Properties predicted by machine learning (not first-principles results).

glassy Ge₅₂Te₆Se₄S₃₈ / ML-r2SCAN+rVV10 (remark: a learned potential made the glass) / modulus of elasticity 35.9 GPa
glassy Pb₅₅Ge₇Si₃₈ / ML-r2SCAN+rVV10 (remark: a learned potential made the glass) / modulus of elasticity 35.8 GPa
glassy (ZnO)₀.₅₂₆(B₂O₃)₀.₁₇(TeO₂)₀.₃₀₄ / ML-r2SCAN+rVV10 (remark: a learned potential made the glass) / modulus of elasticity 59 GPa
glassy (HfO₂)₀.₄₉₇(La₂O₃)₀.₂₁₂(TiO₂)₀.₂₉₁ / ML-r2SCAN+rVV10 (remark: a learned potential made the glass) / modulus of elasticity 110 GPa
amorphous Ga7Te86Se7 / ML-r2SCAN+rVV10 (remark: a learned potential made the glass) / modulus of elasticity 19.7 GPa
amorphous In62Zn20W18 oxide / ML-r2SCAN+rVV10 (remark: a learned potential made the glass) / modulus of elasticity 91 GPa
glassy (SnO₂)₀.₅₈₂(Ta₂O₅)₀.₂₇(In₂O₃)₀.₁₄₉ / ML-r2SCAN+rVV10 (remark: a learned potential made the glass) / modulus of elasticity 111 GPa
glassy (Al₂O₃)₀.₈₁(Ta₂O₅)₀.₁₉ / ML-r2SCAN+rVV10 (remark: a learned potential made the glass) / modulus of elasticity 147 GPa